Task: estimate the ML-r2SCAN meta-GGA result for the v_In× defect in TmIn3O6 (P2_1/m) (In-rich regime).
Answer: formation energy 8.01 eV

Q: What does ML-r2SCAN meta-GGA give for SmYBr2O5 (I4_1/a)?
A: The shear modulus is 39.7 GPa.

Q: What does ML-r2SCAN with HSE06 band edges give for the Ge_In defect in InGa3N4 (Cm) (remark: further charges may be stable)?
A: The transition level above valence band (0/-1) is 2.66 eV.

Task: estimate the ML-r2SCAN+D4 result for a (1 0 -1) slab of Sb(TeO3)I (P2_1/c).
Answer: ionization energy 5.98 eV

Q: What does ML-r2SCAN+U on a learned potential's paths give for O migration by the vacancy mechanism in Ti6O (Cmmm) (path: the easiest)?
A: The migration barrier is 2.59 eV.

Q: What does ML-r2SCAN+rVV10 give for BaSnS2 (P2_1/m)?
A: The predicted band gap is 1.35 eV.

Q: What does ML-r2SCAN meta-GGA give for the (01-12) surface of V9Fe3Ga4 (R32)?
A: The work function is 4.21 eV.

Task: estimate the ML-r2SCAN meta-GGA result for an amorphous SiO2/HfO2 gate stack with 75% Lu–25% Tm oxide dipole layer (remark: a learned potential made the glass; this method failed a lab check; the HfO2 is largely crystalline).
Answer: threshold shift -0.234 V

Q: What does ML-r2SCAN meta-GGA give for Co3Ni2Ir6 (Cmmm)?
A: The predicted band gap is 0.00 eV.

Q: What does ML-r2SCAN on a learned potential's paths give for migration of the oxygen vacancy in Sr2Ta5O9 (P4/mmm) (path: the easiest)?
A: The migration barrier is 1.33 eV.

Q: What does ML-r2SCAN+rVV10 give for cubic AgCl(110)/cubic SrS(100) (remark: this method failed a lab check)?
A: The work of separation is 0.89 J/m².

Task: estimate the ML-r2SCAN meta-GGA result for a (0001) slab of Ti3Sn2 (P-3).
Answer: work function 3.75 eV

Q: What does ML-r2SCAN+rVV10 with HSE06 band edges give for the v_Sr defect in SrHg2S3 (Cmc2_1) (at the defect's most favorable μ limit) (remark: further charges may be stable)?
A: The formation energy with Fermi level in mid gap is 1.43 eV.

Task: estimate the ML-HSE06 hybrid DFT result for the Mn_Th defect in ekanite (Ca2ThSi8O20) (remark: further charges may be stable).
Answer: transition level above valence band (0/-1) 2.05 eV

Task: estimate the ML-HSE06+SOC result for GaAs/In0.25Al0.6875Ga0.0625As0.875P0.125 on InP(001) (remark: this method failed a lab check).
Answer: electron barrier from the first layer into the second 0.54 eV

Task: estimate the ML-HSE06+SOC result for a CdTe0.9375Se0.0625/CdTe0.625Se0.375 heterostructure, coherently strained to (110)-oriented CdTe (remark: this method failed a lab check).
Answer: hole barrier from the first layer into the second 0.11 eV